| compound | space group | case | functional | remark | result |
|---|---|---|---|---|---|
| Zn4RuHf | F-43m | Dy on the Hf site, defect formation energy minimized over growth conditions | ML-r2SCAN with HSE06 band edges | further charges may be stable | energy of defect formation with the Fermi level at the gap centre 0.16 eV |
| Sr5GeP2 | P212121 | (001) surface | ML-r2SCAN+rVV10 | - | surface energy 0.73 J/m2 |
| AlSc4YB6 | P3 | - | ML-r2SCAN meta-GGA | - | bare plasma frequency ω_pl 3.17 eV |
| single-layer GaS supported on Re (10-10) | - | - | ML-r2SCAN+rVV10 with HSE06 band edges | this method failed a lab check | Φ_Bn 0.89 eV |
| Ba2NbAl2B7O18 | P21 | - | ML-r2SCAN meta-GGA | - | B_0 87 GPa |
| Tl2HfSe3 | P21/m | Se vacancy | an ML model of the study of a defect (r2SCAN+rVV10, against HSE06's band edges) | further charges may be stable | formation energy of the defect with the Fermi level at mid-gap, under growth conditions that favour it 1.39 eV |
| HfGe3O8 | P1 | - | ML-r2SCAN meta-GGA | without LO-TO splitting | maximum zone-center phonon frequency (no LO-TO splitting) 950 cm-1 |
| cubic LaB6 (111)/cubic Mo (110) interface | - | - | ML-r2SCAN+rVV10 | this method failed a lab check | W_sep 3.32 J/m2 |